Q: What does ML-DFT-r2SCAN give for Pr5Y35Ru16 (space group C2/c) (remark: 4f moments left out)?
A: The electron spin polarisation at εF is 0 %.

Task: estimate the ML-r²SCAN+U result for Fe2F7 (space group Imma).
Answer: volume per atom 13.9 Å³/atom

Q: What does ML-DFT-r2SCAN give for La4Y2CoC4 (space group Pm-3m)?
A: The magnitude of the spin polarization at the Fermi level is 3.1 %.

Q: What does ML-DFT-r2SCAN give for Ag2La2HfTe6 (space group I41/acd)?
A: The optical anisotropy Δn is 0.112.

Q: What does ML-DFT-r2SCAN give for yttrium borate (YBO3) (space group C2/c) (absolute temperature 300 K)?
A: The 4ph percentage of the scattering rate of heat-carrying modes is 3.49.

Q: What does ML-r²SCAN+rVV10 give for RbSbH2F8 (space group P-1)?
A: The estimated Eg^dir (with SOC) is 5.67 eV.

Q: What does ML-DFT-r2SCAN give for In4Ni9Pt8Rh3 (space group P1)?
A: The modulus of elasticity is 200 GPa.

Q: What does ML-r²SCAN with HSE06 band edges give for Ho_Cd in Cd5OS4 (space group I-4m2) (remark: further charges may be stable; 4f levels left out)?
A: The trap depth Ec − Et (+/0) is 0.01 eV.

Task: estimate the ML-DFT-r2SCAN result for B2SeF8 (space group C2/m).
Answer: energy separation between the two highest valence bands 1.290 eV

Task: estimate the ML-DFT-r2SCAN result for Au12In3Fe (space group P4/nmm).
Answer: N(EF) with SOC 0.371 per eV per atom

Q: What does ML-DFT-r2SCAN give for ScTi6Cu6 (space group Immm)?
A: The reflectance at a wavelength of 633 nm is 57.8 %.

Q: What does ML-DFT-r2SCAN give for Y12Al6SiC3O23 (space group P-1)?
A: The Eb (electron polaron) is 205 meV.

Q: What does ML-DFT-r2SCAN give for CaV4As2Pt4O24 (space group R-3) (absolute temperature 300 K)?
A: The frequency at 90% cumulative lattice thermal conductivity is 167 cm^-1.

Q: What does ML-DFT-r2SCAN give for Fe2CoRh (space group Cmcm)?
A: The ρλ product along the least favorable axis is 13.3 ×10⁻¹⁶ Ω m².

Q: What does ML-DFT-r2SCAN give for CaTiRh (space group P4/nmm)?
A: The interband part of Im ε(ω) at a photon energy of 1.5 eV is 21.6.

Q: What does ML-DFT-r2SCAN give for Ca2GaSn2 (space group C2/m)?
A: The ε1 at 633 nm is 7.6.